Surrogate-model predictions

tetragonal Ir₃Si(001)/L12 CuAu₃(100) was studied in surrogate r²SCAN+rVV10, where its work of separation equals 3.74 J/m².
L-Mg₂NF(101)/antifluorite Li₂O(111) was studied in surrogate r²SCAN+rVV10, where its work of separation equals 1.04 J/m².
α-Pt₂Si(112)/cubic YZn(110) was studied in surrogate r²SCAN+rVV10, where its work of separation equals 3.32 J/m².
Within surrogate r²SCAN+rVV10, orthorhombic W₂C(101)/orthorhombic OsP₂(010) (remark: this method failed a lab check: work of separation) is found to have a work of separation of 3.36 J/m².
tetragonal Y₂BiO₂(101)/rhombohedral KErS₂(0001) was studied in surrogate r²SCAN+rVV10 (remark: this method failed a lab check: work of separation), where its work of separation equals 0.95 J/m².
Within surrogate r²SCAN+rVV10, tetragonal Ba₂ZnN₂(001)/δ-UO₃(100) is found to have a work of separation of 2.58 J/m².
Sc(0001) on HfO2(001) (tetragonal zirconia structure) was studied in surrogate r²SCAN+rVV10 (remark: this method failed a lab check: a work of adhesion's change between two substrates), where its work of separation equals 2.47 J/m².
Within surrogate r²SCAN+rVV10, Pm-3m YbPd(110) on R-3c GaF3(10-14) (remark: this method failed a lab check: work of separation) is found to have a work of separation of 2.25 J/m².
Within surrogate r²SCAN+rVV10, trirutile MgTa₂O₆(100)/rhombohedral GeTe(112̄0) is found to have a work of separation of 0.31 J/m².
rhombohedral LaCuO₃(011̄2)/cubic Ba₃SnO(100) was studied in surrogate r²SCAN+rVV10, where its work of separation equals 4.28 J/m².
tetragonal MgF₂(100)/tetragonal InGaSb₂(112) [zincblende (110)] was studied in surrogate r²SCAN+rVV10, where its work of separation equals 0.36 J/m².
tetragonal TaP(101)/orthorhombic Nb₅B₆(010) was studied in surrogate r²SCAN+rVV10, where its work of separation equals 3.95 J/m².
R-3m KLaO2(0001) on R-3m Sb2Te2Se(0001) was studied in surrogate r²SCAN+rVV10, where its work of separation equals 0.3 J/m².
Within surrogate r²SCAN+rVV10, cubic YZn(111)/tetragonal KInTe₂(100) (remark: this method failed a lab check: work of separation) is found to have a work of separation of 1.6 J/m².
hexagonal MoC(101̄0)/orthorhombic Bi₂S₃(100) was studied in surrogate r²SCAN+rVV10 (remark: this method failed a lab check: work of separation), where its work of separation equals 0.86 J/m².
MAX-phase Zr₂InN(0001)/tetragonal Zr₂Si(101) was studied in surrogate r²SCAN+rVV10, where its work of separation equals 3.13 J/m².
rhombohedral Bi(0001)/cubic TmMg(110) was studied in surrogate r²SCAN+rVV10, where its work of separation equals 1.48 J/m².
cubic NiAl(111)/rhombohedral Th₃N₄(011̄5) was studied in surrogate r²SCAN+rVV10 (remark: this method failed a lab check: work of separation), where its work of separation equals 2.15 J/m².
α-Ti₃SiC₂(0001)/tetragonal Cu₂CdSiTe₄(103) was studied in surrogate r²SCAN+rVV10 (remark: this method failed a lab check: work of separation), where its work of separation equals 3.08 J/m².
P63/m Si3N4(10-10) on P-3m1 La2O2S(01-11) was studied in surrogate r²SCAN+rVV10, where its work of separation equals 1.48 J/m².
tetragonal VNi₃(101)/fcc Au(111) was studied in surrogate r²SCAN+rVV10, where its work of separation equals 3.64 J/m².
Within surrogate r²SCAN+rVV10, P21/m ZrS3(001) on R-3c IrF3(10-14) is found to have a work of separation of 1.6 J/m².
Within surrogate r²SCAN+rVV10, α-Ti₃AlC₂(0001)/trigonal MgO₂H₂(0001) (remark: this method failed a lab check: work of separation) is found to have a work of separation of 0.9 J/m².
pyrochlore Bi₂Ru₂O₇(110)/fcc Cu(100) was studied in surrogate r²SCAN+rVV10, where its work of separation equals 1.89 J/m².
orthorhombic BaZnF₄(010)/tetragonal Ba₂ZrO₄(001) was studied in surrogate r²SCAN+rVV10, where its work of separation equals 0.71 J/m².
Mg(0001)/SiO₂(0001) (quartz structure) was studied in surrogate r²SCAN+rVV10 (remark: this method failed a lab check: a work of adhesion's change between two substrates), where its work of separation equals 0.19 J/m².
Chevrel-phase Mo₃Te₄(101̄1)/γ′-Cu₃Al(001) was studied in surrogate r²SCAN+rVV10, where its work of separation equals 1.18 J/m².
tetragonal Hf₃Ge₂(100)/body-centered tetragonal In(110) was studied in surrogate r²SCAN+rVV10, where its work of separation equals 2.33 J/m².
Within surrogate r²SCAN+rVV10, cubic NiMnSb(110)/rhombohedral Ba₂BiSbO₆(011̄2) (remark: this method failed a lab check: work of separation) is found to have a work of separation of 1.21 J/m².
tetragonal V₈N(100)/rhombohedral RbDyO₂(0001) was studied in surrogate r²SCAN+rVV10 (remark: this method failed a lab check: work of separation), where its work of separation equals 0.52 J/m².
Within surrogate r²SCAN+rVV10, Pm-3n V3Sb(110) on I4/mcm Zr2Ni(211) is found to have a work of separation of 4.39 J/m².
Within surrogate r²SCAN+rVV10, hexagonal Ta₂GaC(0001)/cubic SrN₂O₆(111) (remark: this method failed a lab check: work of separation) is found to have a work of separation of 4.69 J/m².